A fitted model's guesses for possibly hypothetical materials (not simulated directly)

ML-r²SCAN with HSE06 band edges run on ScSe2 (space group C2/m), interstitial hydrogen, under the most favorable growth conditions for the defect (remark: further charges may be stable) finished: midgap formation energy = 1.35 eV
ML-r²SCAN with HSE06 band edges run on Ca2MgTe3 (space group P-3m1), interstitial Mg, in the growth that favours it most (remark: further charges may be stable) finished: midgap formation energy = 1.03 eV
ML-r²SCAN with HSE06 band edges run on BeGa2S4 (space group I-4), Be vacancy, in the growth that favours it most (remark: further charges may be stable) finished: midgap formation energy = 1.07 eV
ML-r²SCAN with HSE06 band edges run on Ba11Al14O32 (space group C2), fluorine dopant on an oxygen site, under the most favorable growth conditions for the defect (remark: further charges may be stable) finished: midgap formation energy = -0.85 eV
ML-r²SCAN with HSE06 band edges run on SrGaPaO5 (space group C2/c), iron dopant on a protactinium site, under the most favorable growth conditions for the defect (remark: further charges may be stable) finished: midgap formation energy = 1.33 eV
ML-r²SCAN+rVV10 with HSE06 band edges run on MgCd3Se4 (space group P-43m), N on Se's site, in the growth that favours it most (remark: further charges may be stable) finished: midgap formation energy = 2.65 eV
ML-r²SCAN with HSE06 band edges run on Ca3Ga3SbSi2O14 (space group P321), Ga vacancy, in the growth that favours it most (remark: further charges may be stable) finished: midgap formation energy = 4.04 eV
ML-r²SCAN+rVV10 with HSE06 band edges run on Y3CuO6 (space group Ia-3), yttrium interstitial, under the most favorable growth conditions for the defect (remark: further charges may be stable) finished: midgap formation energy = 2.85 eV
ML-r²SCAN with HSE06 band edges run on Rh3RuO6 (space group R3), rhodium interstitial, under the most favorable growth conditions for the defect (remark: further charges may be stable) finished: midgap formation energy = 5.05 eV
an ML model of the study of a defect (r²SCAN+rVV10, against HSE06's band edges) run on MoSe2 (space group R3m), interstitial Li (remark: further charges may be stable) finished: energy of formation of the defect with the Fermi energy at the gap centre, in the growth limit that favours it = 0.89 eV
ML-r²SCAN+rVV10 with HSE06 band edges run on AgTl2Se3Cl (space group P21/m), vacant chlorine site, under the most favorable growth conditions for the defect (remark: further charges may be stable) finished: midgap formation energy = 0.54 eV
ML-r²SCAN with HSE06 band edges run on Al4Si13O32 (space group P1), aluminum-on-silicon antisite, under the most favorable growth conditions for the defect (remark: further charges may be stable) finished: midgap formation energy = -0.13 eV
an ML model of the study of a defect (r²SCAN, against HSE06's band edges) run on Sc2Se3 (space group P-1), interstitial Ru (remark: further charges may be stable) finished: energy of formation of the defect with the Fermi energy at the gap centre, in the growth limit that favours it = 1.55 eV
ML-r²SCAN with HSE06 band edges run on GaVO4 (space group Cmcm), copper dopant on a gallium site, under the most favorable growth conditions for the defect (remark: further charges may be stable) finished: midgap formation energy = 0.69 eV
an ML model of the study of a defect (r²SCAN, against HSE06's band edges) run on Al4SiC4 (space group P63mc), interstitial phosphorus (remark: further charges may be stable) finished: energy of formation of the defect with the Fermi energy at the gap centre, in the growth limit that favours it = 4.99 eV
ML-r²SCAN with HSE06 band edges run on AuInS2 (space group Cc), S vacancy, in the growth that favours it most (remark: further charges may be stable) finished: midgap formation energy = 1.56 eV